Estimates, from a fitted model

Columns: ML-estimated band gap [eV]; ML-estimated coefficient of linear thermal expansion [×10⁻⁶ K⁻¹]
Zn0.06Fe0.95Se 0.95 15.5
Rb$_{0.08}$Ag$_{0.92}$F 2.98 23.6
Zn$_3$Ag$_3$Bi$_5$Se$_{12}$ 0.79 13.1
KIn$_5$Se$_6$ 1.61 18.1
Rb$_2$Sn$_2$PdCl$_8$ 2.41 29.3
Ba$_{0.4}$Sr$_{0.6}$Bi$_2$F$_{12}$ 4.43 22.6
tetragonal SrAg$_2$SnS$_4$ [I$\bar{4}$] 1.62 14.5
KBi(SeO3)2 3.66 23.8
Mg$_3$NiP$_8$Ge$_4$ 1.05 8.4
MnH8Ti2S2N2O4 [P21/c, no. 14] 2.26 12.0
DyP$_5$ 0.68 8.9
Bi$_5$ClO$_7$ 2.86 17.1
Sr$_2$Cu$_2$PdSe$_5$ 0.86 16.8
Sb2Se2.62Te0.38 [Pnma] 0.91 18.8
Cu2Se2SnTe 0.66 9.3
Ta$_{0.96}$CuRu$_{0.04}$N$_2$ 1.57 5.3
PbS$_{0.3}$Se$_{0.7}$ 0.25 20.0
(NH4)2PdI4 1.37 27.6
LiSb$_{0.8}$Ta$_{0.2}$O$_3$ 4.25 13.2
Y$_2$CoPtO$_6$ 1.85 9.7
CsTbSe$_2$ 2.93 16.0
Y$_3$PO$_6$ 4.98 9.8
cubic Cs$_{0.2}$Rb$_{0.8}$I [Fm$\bar{3}$m] 5.67 42.4
Rb$_2$Pb$_2$O$_3$ 2.31 21.7
Bi$_{0.02}$Cr$_{0.98}$PS 0.60 10.0
Pb$_{0.02}$Ba$_{0.98}$Y$_2$NiO$_5$ 2.27 11.4
In$_2$GeSe$_4$ 1.44 14.1
cubic C$_{0.94}$N$_{0.06}$ [Fd$\bar{3}$m] 2.64 4.8
Co$_{0.47}$Rh$_{2.53}$O$_4$ 1.77 7.5
CsH$_4$SeNO$_4$ 5.02 31.6
BaInAgO$_2$Se 1.76 14.0
Cs0.2Rb0.8CdAsS3 [P21/c] 2.52 21.5